Estimated by a model fitted to DFT

B2 VTc (110) on cubic TaN (100) | ML-predicted r²SCAN+rVV10 | work of separation W_sep 3.87 J/m^2
film of Al (111) on fluorite-type SrF2 (111) | ML-predicted r²SCAN+rVV10 (remark: this method failed a lab check: a work of adhesion's change between two substrates) | work of separation W_sep 0.43 J/m^2
film of Pt (001) on Zr-terminated orthorhombic perovskite-type SrZrO3 (010) | ML-predicted r²SCAN+rVV10 (remark: this method failed a lab check: a work of adhesion's change between two substrates) | work of separation W_sep 1.59 J/m^2
hexagonal TaS2 (0001) on tetragonal CuGaSe2 (101) | ML-predicted r²SCAN+rVV10 (remark: this method failed a lab check: work of separation) | work of separation W_sep 0.41 J/m^2